tetragonal TaAlO4 in I4_1md, bromine atom occupying an oxygen lattice site, at the defect's most favorable μ limit
functional: ML-r2SCAN with HSE06 band edges
remark: further charges may be stable
formation energy with Fermi level in mid gap: 1.83 eV